La$_3$SiO$_2$N$_3$ (space group No. 42) was studied in ML-DD-r2SCANH with spin-orbit coupling, where its predicted energy band gap equals 2.66 eV. Within ML-HSE06 hybrid DFT, Rb2MnAcF8 (space group P-1) is found to have a predicted energy band gap of 4.04 eV. AsBrCd₂ (space group Pmma, #51) was studied in ML-HSE06+D3, where its predicted energy band gap equals 1.36 eV. Pb$_2$TcO$_6$ (space group No. 162) was studied in ML-HSE06 hybrid DFT, where its predicted energy band gap equals 0.83 eV. PtCrCoO$_6$ (space group No. 2) was studied in ML-HSE06 hybrid DFT, where its predicted energy band gap equals 0.61 eV. NiZn$_3$Sn$_4$O$_{12}$ (space group No. 204) was studied in ML-HSE06 hybrid DFT, where its predicted energy band gap equals 2.82 eV. Within ML-HSE06 hybrid DFT, Ca4YO5 (space group I4/m) is found to have a predicted energy band gap of 0.00 eV. Within ML-HSE06 hybrid DFT, Sc$_3$In$_5$O$_{12}$ (space group No. 148) is found to have a predicted energy band gap of 4.00 eV. Within ML-HSE06 hybrid DFT, YBi$_2$O$_4$Br (space group No. 123) is found to have a predicted energy band gap of 2.33 eV. Li$_2$Sc$_2$UW$_3$O$_{16}$ (space group No. 1) was studied in ML-HSE06 hybrid DFT, where its predicted energy band gap equals 3.87 eV. Within ML-HSE06 hybrid DFT, K2CuTe2 (space group C2/c) is found to have a predicted energy band gap of 0.30 eV. Within ML-HSE06 hybrid DFT, Si$_{10}$H$_8$N$_4$Br$_4$ (space group No. 2) is found to have a predicted energy band gap of 3.05 eV. Within ML-HSE06 hybrid DFT, Cu$_6$Ag$_2$Pd$_3$Se$_{14}$ (space group No. 63) is found to have a predicted energy band gap of 0.00 eV. Rb$_3$BS$_3$ (space group No. 14) was studied in ML-HSE06 hybrid DFT, where its predicted energy band gap equals 3.69 eV. RbHg$_3$Br$_7$ (space group No. 43) was studied in ML-HSE06 hybrid DFT, where its predicted energy band gap equals 2.94 eV. AgAlTe$_2$ (space group No. 122) was studied in ML-DD-RSH-CAM with spin-orbit coupling, where its predicted energy band gap equals 2.26 eV. TiTe$_2$ (space group No. 164) was studied in ML-HSE06 hybrid DFT, where its predicted energy band gap equals 0.00 eV. BaAgF$_6$ (space group No. 2) was studied in ML-DD-r2SCANH with spin-orbit coupling, where its predicted energy band gap equals 3.53 eV. Sm$_3$O$_4$F (space group No. 166) was studied in ML-HSE06 hybrid DFT (remark: 4f levels left out), where its predicted energy band gap equals 5.66 eV. LaMg$_3$P$_3$ (space group No. 160) was studied in ML-HSE06 hybrid DFT, where its predicted energy band gap equals 1.61 eV. Si2H2Se3 (space group P61) was studied in ML-HSE06 hybrid DFT, where its predicted energy band gap equals 3.75 eV. Within ML-HSE06 hybrid DFT, V3Cu3WSe8 (space group R-3m) is found to have a predicted energy band gap of 0.00 eV. Hg$_6$Se$_5$S (space group No. 204) was studied in ML-GW (G₀W₀@r2SCAN), where its predicted energy band gap equals 0.30 eV. FrLa(SeO4)2 (space group P-1) was studied in ML-HSE06 hybrid DFT, where its predicted energy band gap equals 5.94 eV. Zn$_2$In$_6$SiGeP$_{10}$ (space group No. 2) was studied in ML-HSE06 hybrid DFT, where its predicted energy band gap equals 1.68 eV. SrLaBi$_2$V$_6$ (space group No. 121) was studied in ML-HSE06 hybrid DFT, where its predicted energy band gap equals 0.00 eV. V$_2$W$_3$O$_{14}$ (space group No. 1) was studied in ML-DD-r2SCANH with spin-orbit coupling, where its predicted energy band gap equals 3.16 eV. Ca2ZnAsP (space group P21/m) was studied in ML-HSE06 hybrid DFT, where its predicted energy band gap equals 1.28 eV. Pa$_2$Sn$_9$Sb$_{12}$Te$_{13}$ (space group No. 6) was studied in ML-HSE06 hybrid DFT, where its predicted energy band gap equals 0.00 eV. Within an ML model of an optimally tuned hybrid with spin-orbit coupling, Eu$_2$ZnPbO$_6$ (space group No. 14) is found to have a predicted energy band gap of 2.67 eV. Within ML-evGW0, Ga$_2$GeTe (space group No. 122) is found to have a predicted energy band gap of 1.16 eV. Within ML-HSE06 hybrid DFT, VBrCl$_4$ (space group No. 2) is found to have a predicted energy band gap of 1.77 eV.